Values estimated by a neural network for real and hypothetical materials

Ag2CdGeTe2Se2 [C2, No. 5], (100) face, from the bulk band edges
functional: ML-hybrid DFT (HSE06)
ionization potential: 5.2 eV

Cu2SnTe3(010) (Imm2)/TlInSe2(100) (I4/mcm) junction
functional: ML-r2SCAN+rVV10
remark: this method failed a lab check
work of separation per unit area: 0.3 J/m²

SrHfO3(001) (Pnma) deposited on WSe2(0001) (P63/mmc)
functional: ML-r2SCAN+rVV10 with HSE06 band edges
barrier height for holes going from the film to the substrate: -2.0 eV

NiSi2O5 [C2/c, No. 15], (111) face
functional: ML-RPBE
E_ads(C) from RPBE: 4.2 eV

platinum [Fm-3m, No. 225], dilute S impurity
functional: ML-DFT (r2SCAN)
enthalpy of solution from the pure element: 1.8 eV

CaF2(110) (Fm-3m) deposited on Sr3SiO5(110) (P4/ncc)
functional: ML-r2SCAN+rVV10 with HSE06 band edges
barrier height for holes going from the film to the substrate: -4.2 eV

BaS3 [Aea2], I on S's site
functional: ML-r2SCAN+rVV10 with HSE06 band edges
remark: further charges may be stable
acceptor ionization energy (0/1-): 0.7 eV

Sr3Al2Ga4O12 [I41/a, No. 88]
functional: ML-r2SCANh
remark: without LO-TO splitting
highest optical phonon frequency at Γ: 853 cm-1

BaF2(111) (Fm-3m) deposited on KLuS2(0001) (R-3m)
functional: ML-r2SCAN+rVV10 with HSE06 band edges
barrier height for holes going from the film to the substrate: -5.9 eV

Ti6Zn3CoRh2 [Immm, No. 71]
functional: ML-DFT (r2SCAN)
remark: without LO-TO splitting
highest optical phonon frequency at Γ: 295 cm-1

MnO(AsO4) [C2/c, No. 15], (010) face, from the bulk band edges
functional: ML-hybrid DFT (HSE06)
ionization potential: 8.9 eV

Ca2La7Zn3C9 [C2/m]
functional: ML-DFT (r2SCAN)
modulus of rigidity: 26 GPa

Sc2O2Se [I4/mmm, No. 139], (101) face
functional: ML-DFT (r2SCAN)
ionization potential: 4.6 eV

amorphous (Ga2O3)0.443(ZrO2)0.361(Al2O3)0.139(In2O3)0.057
functional: ML-r2SCAN+rVV10
remark: a learned potential made the glass
Young's modulus E: 123 GPa

titanium [P63/mmc, No. 194], dilute Pd impurity
functional: ML-DFT (r2SCAN)
enthalpy of solution from the pure element: -0.7 eV

Y3Mg2Pd4 [C2/m], (311) surface
functional: ML-DFT (r2SCAN)
surface energy γ: 1.1 J/m²

RhFe8 [Fmmm, No. 69], (113) face
functional: ML-DFT (r2SCAN)
surface energy γ: 2.5 J/m²

ZnS2O6Cl2 [P-3], O vacancy
functional: ML-DD-RSH-CAM
remark: further charges may be stable
acceptor ionization energy (0/1-): 6.5 eV

CdMg on amorphous HfO2 with 2 O/nm² between them
functional: ML-DFT (r2SCAN)
remark: a learned potential made the glass; this method failed a lab check
effective gate work function φm,eff: 3.5 eV

Ti2Ga3/ZnO(000-1) Schottky junction
functional: ML-r2SCAN with HSE06 band edges
remark: this method failed a lab check
n-type Schottky barrier: 0.2 eV

Gd3Si2S8I [C2/c]
functional: ML-hybrid DFT (HSE06)
predicted band gap Eg: 3.4 eV

pentaniobium trisilicide [Pbam, No. 55]
functional: ML-DFT (r2SCAN)
remark: without LO-TO splitting
highest optical phonon frequency at Γ: 449 cm-1

NaZn2GaTe4 [I-42m], (102) surface
functional: ML-r2SCAN+rVV10
ionization potential: 5.4 eV

Ba4Y4Te6RhAu [P2/c]
functional: ML-r2SCAN+rVV10
bulk elastic modulus: 45 GPa